Machine-learning estimates, not calculations

compound & space group & case & theory & remark & result \\
\hline
3C-SiC & F-43m & Pt on Si's site next to S on C's site & ML-HSE06 & shallow levels aren't counted & (0/+) donor level above the valence band 1.02 eV \\
CaF2 & Fm-3m & C on F's site next to Lu on Ca's site & ML-estimated HSE06 & shallow levels aren't counted & (2+/4+) transition level above the valence band 3.66 eV \\
monoclinic HfO2 & P21/c & Nb on Hf's site next to Se on O's site & ML-HSE06 & shallow levels aren't counted & (5+/7+) transition level above the valence band 0.53 eV \\
hexagonal lanthanum sesquioxide & P3̄m1, No. 164 & complex formed by N substituting for O and Si substituting for O & estimated HSE06 & shallow levels aren't counted & (+/3+) transition level above the valence band 2.93 eV \\